Machine-learning estimates, not calculations

Crystal; Method; Remark; Result
film of cubic Co(100) on cubic YNi2(111); ML-predicted r2SCAN+rVV10; -; work of interfacial separation 3.37 J m-2
film of cubic Ta(110) on hexagonal Si3N4(11-20); ML-predicted r2SCAN+rVV10; this method failed a lab check: work of separation; work of interfacial separation 3.52 J m-2
film of cubic Fe(111) on rhombohedral KHoS2(0001); ML-predicted r2SCAN+rVV10; this method failed a lab check: work of separation; work of interfacial separation 0.47 J m-2
film of cubic ZnSe(110) on orthorhombic KO(110); ML-predicted r2SCAN+rVV10; -; work of interfacial separation 0.44 J m-2
film of orthorhombic Y3Ge5(001) on hexagonal WC(10-10); ML-predicted r2SCAN+rVV10; -; work of interfacial separation 2.85 J m-2
film of tetragonal Cu2ZnSnS4(100) on cubic RbCl(100); ML-predicted r2SCAN+rVV10; -; work of interfacial separation 0.14 J m-2
film of cubic LaS(100) on cubic PtP2(100); ML-predicted r2SCAN+rVV10; this method failed a lab check: work of separation; work of interfacial separation 2.55 J m-2
film of tetragonal IrO2(110) on cubic Cr(100); ML-predicted r2SCAN+rVV10; -; work of interfacial separation 4.59 J m-2
Mg(0001) in contact with Mo2C(110) (ζ-Fe2N structure); ML-predicted r2SCAN+rVV10; this method has passed no lab check, and failed one on pairs that react; work of separation (WoS) 2.94 J m-2
film of rhombohedral NiS(02-21) on cubic YB6(110); ML-predicted r2SCAN+rVV10; -; work of interfacial separation 1.92 J m-2
film of cubic Cu(100) on cubic CuCl(100); ML-predicted r2SCAN+rVV10; this method failed a lab check: work of separation; work of interfacial separation 1.28 J m-2
Zn(0001) in contact with RuB2(110) (ruthenium diboride structure); ML-predicted r2SCAN+rVV10; this method has passed no lab check, and failed one on pairs that react; work of separation (WoS) 1.94 J m-2
film of cubic Ac(111) on cubic TiN(100); ML-predicted r2SCAN+rVV10; -; work of interfacial separation 1.56 J m-2
film of tetragonal AuBr(001) on monoclinic AlNbO4(001); ML-predicted r2SCAN+rVV10; -; work of interfacial separation 0.19 J m-2
film of tetragonal NbP(001) on hexagonal PtSn(10-10); ML-predicted r2SCAN+rVV10; -; work of interfacial separation 2.91 J m-2
film of hexagonal Zr(10-10) on tetragonal Fe2B(001); ML-predicted r2SCAN+rVV10; -; work of interfacial separation 4.24 J m-2
film of cubic VN(100) on orthorhombic PtF4(010); ML-predicted r2SCAN+rVV10; this method failed a lab check: work of separation; work of interfacial separation 2.94 J m-2
film of cubic Cr(100) on hexagonal BN(0001); ML-predicted r2SCAN+rVV10; this method failed a lab check: work of separation; work of interfacial separation 0.38 J m-2
film of hexagonal MgTe(10-10) on tetragonal BaTe2(100); ML-predicted r2SCAN+rVV10; -; work of interfacial separation 0.86 J m-2
film of cubic TiW(111) [bcc (111)] on cubic TmTl(111); ML-predicted r2SCAN+rVV10; -; work of interfacial separation 3.13 J m-2
film of tetragonal Sr4As2O(001) on tetragonal LiOH(001); ML-predicted r2SCAN+rVV10; -; work of interfacial separation 0.8 J m-2
film of rhombohedral RbDyO2(10-14) on tetragonal Ba3SiO5(112); ML-predicted r2SCAN+rVV10; -; work of interfacial separation 0.69 J m-2
film of monoclinic ZrMo2O8(20-1) on rhombohedral SmSI(0001); ML-predicted r2SCAN+rVV10; -; work of interfacial separation 0.28 J m-2
Os(0001) in contact with Pd2Si(10−11) (Fe2P structure); ML-predicted r2SCAN+rVV10; this method has passed no lab check, and failed one on pairs that react; work of separation (WoS) 3.6 J m-2